Surrogate-model predictions

[ML-predicted r2SCAN+rVV10] ZrNi3 (0001) [P63/mmc] on a Na (110) [Im-3m] substrate: interface separation energy = 1.5 J m-2
[ML-predicted r2SCAN+rVV10] LiO (10-12) [P63/mmc] on an AuI (001) [P42/ncm] substrate: interface separation energy = 0.4 J m-2
[ML-predicted r2SCAN+rVV10] Ga (010)/WO3 (010) stack (remark: this method failed a lab check: a work of adhesion's change between two substrates): work of interfacial separation per unit area = 0.7 J m-2
[ML-predicted r2SCAN+rVV10] YRh2 (110) [Fd-3m] on a Zr5Te4 (110) [I4/m] substrate: interface separation energy = 2.2 J m-2
[ML-predicted r2SCAN+rVV10] CuInS2 (101) [I-42d] on a KCuO2 (110) [Cmcm] substrate: interface separation energy = 0.7 J m-2
[ML-predicted r2SCAN+rVV10] Pm-3m LaB6(111) on Fd-3m Co3O4(111) (remark: this method failed a lab check: work of separation): interface separation energy = 2.5 J m-2
[ML-predicted r2SCAN+rVV10] Pm-3m ErMg(100) on Fm-3m LaSe(100): interface separation energy = 1.3 J m-2
[ML-predicted r2SCAN+rVV10] AlInN2 (010) [Pmc21] [wurtzite (10-10)] on a MgTiO3 (01-12) [R-3] substrate: interface separation energy = 1.3 J m-2
[ML-predicted r2SCAN+rVV10] LiGa (111) [Fd-3m] on a GaP (110) [F-43m] substrate (remark: this method failed a lab check: work of separation): interface separation energy = 1 J m-2
[ML-predicted r2SCAN+rVV10] P4/mmm MnPt(101) on P42/mnm Ti2N(110): interface separation energy = 3.8 J m-2
[ML-predicted r2SCAN+rVV10] MgAu (100) [Pm-3m] on a Te (10-10) [P3121] substrate (remark: this method failed a lab check: work of separation): interface separation energy = 1.7 J m-2
[ML-predicted r2SCAN+rVV10] AuZn (100) [Pm-3m] on a FePt (001) [P4/mmm] substrate: interface separation energy = 4.1 J m-2
[ML-predicted r2SCAN+rVV10] YGe (010) [Cmcm] on a Co (110) [Fm-3m] substrate: interface separation energy = 3 J m-2
[ML-predicted r2SCAN+rVV10] Pm-3m ThTe(111) on Fm-3m ZrN(100): interface separation energy = 1.5 J m-2
[ML-predicted r2SCAN+rVV10] Ta3AlC2 (0001) [P63/mmc] on a KMgF3 (100) [Pm-3m] substrate (remark: this method failed a lab check: work of separation): interface separation energy = 0.8 J m-2
[ML-predicted r2SCAN+rVV10] TaSi2 (0001) [P6422] on a SrZn2As2 (0001) [P-3m1] substrate (remark: this method failed a lab check: work of separation): interface separation energy = 1.6 J m-2